{"compound": "fcc Cu", "system": "isolated Nb impurity", "method": "ML-DFT (r2SCAN)", "heat of solution ΔH_sol from the pure element [eV]": 1.32}
{"compound": "Fe(OH)Cl", "space_group": "P21/c", "system": "(10-2) surface, from the bulk band edges", "method": "ML-hybrid DFT (HSE06)", "ionization energy [eV]": 6.04}
{"compound": "MnMoO(PO₄)", "space_group": "C2/c", "system": "(101̄) facet", "method": "ML-DFT (r2SCAN)", "specific surface energy [J m-2]": 0.77}
{"compound": "MgAl2GeN4", "space_group": "I-42m", "system": "(101) surface, from the bulk band edges", "method": "ML-DFT (r2SCAN)", "ionization energy [eV]": 5.73}